Estimates from a network trained on simulations for known or invented materials.

ML-r²SCAN predicts that Hf2Sc9Ti10NbN16 (P4/mmm) has a largest principal plasma frequency of 4.21 eV.
ML-r²SCAN gives orthorhombic Ba$_{2}$Ag$_{3}$P$_{4}$ (barium silver phosphide) (Ibam) a largest principal plasma frequency of 3.17 eV.
ML-r²SCAN gives tetragonal FeCo$_{2}$MgC (iron cobalt magnesium carbide) (P4/mmm) a largest principal plasma frequency of 2.54 eV.
ML-r²SCAN predicts that tetragonal LuCo$_{9}$Si$_{2}$ (lutetium cobalt silicide) (I4$_{1}$/amd) has a largest principal plasma frequency of 2.80 eV.
ML-r²SCAN gives monoclinic Ni$_{6}$RuGe$_{2}$ (nickel ruthenium germanide) (C2/m) a largest principal plasma frequency of 3.53 eV.
ML-r²SCAN predicts that orthorhombic Au1 Fe5 Pd9 Rh1 Y2 (Pmm2) has a largest principal plasma frequency of 4.03 eV.
ML-r²SCAN gives hexagonal intermetallic SrAg$_{6}$Hf$_{4}$ (P-6) a largest principal plasma frequency of 3.12 eV.
ML-r²SCAN predicts that ScRhGa (P21/c) has a largest principal plasma frequency of 3.13 eV.
ML-r²SCAN predicts that monoclinic intermetallic SrAg$_{3}$Sn$_{3}$ (P2$_{1}$/m) has a largest principal plasma frequency of 4.31 eV.
ML-r²SCAN predicts that Ti5Si3B (P63/mcm) has a largest principal plasma frequency of 3.96 eV.
ML-r²SCAN gives Ba18Hf3CuPt3Au5 (Amm2) a largest principal plasma frequency of 1.48 eV.
ML-r²SCAN gives LaCoSi3 (I4mm) a largest principal plasma frequency of 4.02 eV.
ML-r²SCAN predicts that rhombohedral intermetallic Co$_{6}$Ni$_{8}$Pt (R-3) has a largest principal plasma frequency of 5.55 eV.
ML-r²SCAN predicts that monoclinic intermetallic CrRu$_{2}$ (C2/m) has a largest principal plasma frequency of 4.38 eV.
ML-r²SCAN gives tetragonal ZrPd$_{4}$Zn$_{2}$Ge (zirconium palladium zinc germanide) (P4/mmm) a largest principal plasma frequency of 5.56 eV.
ML-r²SCAN predicts that tetragonal intermetallic Nb$_{3}$ZrPt$_{4}$ (I4/mmm) has a largest principal plasma frequency of 6.15 eV.